Surrogate-model predictions

{"compound": "alpha-quartz SiO2", "space_group": "P3221", "system": "Ge on Si's site next to interstitial Li", "method": "ML-predicted HSE", "remark": "shallow levels aren't counted", "(+1/-1) CTL below the CBM [eV]": 2.33}
{"compound": "2H-MoS2", "space_group": "P63/mmc", "system": "C on S's site next to Cu on Mo's site", "method": "ML-estimated HSE", "remark": "shallow levels aren't counted", "(0/-1) CTL below the CBM [eV]": 1}
{"compound": "tetragonal GeO2", "system": "(Cr_i + Sb_Ge) complex", "method": "ML-estimated HSE", "remark": "shallow levels aren't counted", "(+4/+3) CTL below the CBM [eV]": 2.88}
{"compound": "C", "space_group": "Fd-3m", "system": "N on C's site next to interstitial O", "method": "surrogate HSE", "remark": "shallow levels aren't counted", "(+1/-1) CTL below the CBM [eV]": 3.04}
{"compound": "HfZrO4", "space_group": "Pc, #7", "system": "(Mg_Zr + Fe_Hf) complex, chemically ordered alloy", "method": "ML-predicted HSE", "remark": "shallow levels aren't counted", "(+1/0) CTL below the CBM [eV]": 4.86}
{"compound": "monoclinic HfO2", "space_group": "P21/c", "system": "Fe on Hf's site next to Se on O's site", "method": "ML-predicted HSE", "remark": "shallow levels aren't counted", "(-1/-2) CTL below the CBM [eV]": 2.29}
{"compound": "GaN", "system": "(Cu_i + B_Ga) complex", "method": "estimated HSE", "remark": "shallow levels aren't counted", "(+2/+1) CTL below the CBM [eV]": 2.39}
{"compound": "alpha-SnO", "system": "(Fe_i + Si_Sn) complex", "method": "surrogate HSE", "remark": "shallow levels aren't counted", "(+2/+1) CTL below the CBM [eV]": 0.02}
{"compound": "4H-SiC", "space_group": "P63mc", "system": "F on C's site next to interstitial Fe", "method": "surrogate HSE", "remark": "shallow levels aren't counted", "(+3/+2) CTL below the CBM [eV]": 2.58}
{"compound": "α-Al2O3", "space_group": "R-3c", "system": "Cd on Al's site next to Ge on Al's site", "method": "ML-HSE", "remark": "shallow levels aren't counted", "(-2/-4) CTL below the CBM [eV]": 0.04}
{"compound": "bromellite (BeO)", "system": "(K_i + C_O) complex", "method": "ML-estimated HSE", "remark": "shallow levels aren't counted", "(+2/+1) CTL below the CBM [eV]": 7.39}
{"compound": "Si", "system": "(Cr_i + P_Si) complex", "method": "estimated HSE", "remark": "shallow levels aren't counted", "(+1/0) CTL below the CBM [eV]": 0.03}